Surrogate-model predictions

Q: What does ML-estimated r²SCAN+rVV10 give for Au(001) on top of B-terminated MgB2(10−14) (remark: this method has passed no lab check, and failed one on pairs that react)?
A: The ideal work of separation (W_sep) is 2.4 J/m2.

Q: What does ML-estimated r²SCAN+rVV10 give for L12 ScRh3(111) deposited on hexagonal YB2(11-20)?
A: The separation work is 3.6 J/m2.

Task: estimate the ML-estimated r²SCAN+rVV10 result for P4/mmm TiAl(101) on Pnma LaBO3(100) (remark: this method failed a lab check: work of separation).
Answer: separation work 1.5 J/m2

Task: estimate the ML-estimated r²SCAN+rVV10 result for cubic PtSn2(110) deposited on cubic FeCo(110).
Answer: separation work 2.9 J/m2

Task: estimate the ML-estimated r²SCAN+rVV10 result for Ag(111) on top of MgCO3(10−14) (remark: this method failed a lab check: a work of adhesion's change between two substrates).
Answer: ideal work of separation (W_sep) 0.5 J/m2

Q: What does ML-estimated r²SCAN+rVV10 give for rhombohedral NaYS2(0001) deposited on rhombohedral BiI3(0001)?
A: The separation work is 0.3 J/m2.

Task: estimate the ML-estimated r²SCAN+rVV10 result for Pm-3m NdZn(111) on Pm-3m YbIn(111).
Answer: separation work 2.5 J/m2

Q: What does ML-estimated r²SCAN+rVV10 give for fluorite-type PtIn2(110) deposited on cubic ErSb(100)?
A: The separation work is 1.3 J/m2.

Task: estimate the ML-estimated r²SCAN+rVV10 result for P-6m2 MoC(11-20) on Fm-3m PbS(100) (remark: this method failed a lab check: work of separation).
Answer: separation work 1.9 J/m2

Q: What does ML-estimated r²SCAN+rVV10 give for rock-salt GdSb(100) deposited on trigonal La2O2S(01-11) (remark: this method failed a lab check: work of separation)?
A: The separation work is 1 J/m2.

Task: estimate the ML-estimated r²SCAN+rVV10 result for cubic Nb3Sn(110) deposited on rhombohedral Ga2O3(01-12) (remark: this method failed a lab check: work of separation).
Answer: separation work 3.3 J/m2

Task: estimate the ML-estimated r²SCAN+rVV10 result for Li(110) on top of diamond-structured C(001) (remark: this method failed its lab check).
Answer: ideal work of separation (W_sep) 2.6 J/m2

Task: estimate the ML-estimated r²SCAN+rVV10 result for bcc Nb(110) deposited on cubic CeO2(111) (remark: this method failed a lab check: work of separation).
Answer: separation work 2.8 J/m2

Q: What does ML-estimated r²SCAN+rVV10 give for β-YSF(10-10) deposited on orthorhombic BaTiO3(010)?
A: The separation work is 1.2 J/m2.

Task: estimate the ML-estimated r²SCAN+rVV10 result for Pm-3m AuZn(110) on P-4m2 InGaSb2(100) [zincblende (110)] (remark: this method failed a lab check: work of separation).
Answer: separation work 1.2 J/m2

Q: What does ML-estimated r²SCAN+rVV10 give for Pnma PtSi(101) on R-3m NaRhO2(0001) (remark: this method failed a lab check: work of separation)?
A: The separation work is 1 J/m2.